Machine-learning estimates for materials that may not exist (not first-principles results).

At the ML-r2SCAN meta-GGA level, Tl$_3$AlO$_3$ (P2$_1$/m) shows a binding energy E$_{pol}$ of a hole polaron of 78 meV.
At the ML-r2SCAN meta-GGA level, MgCu$_2$H (Cmcm) shows a DOS at the Fermi level of 0.216 per eV per atom.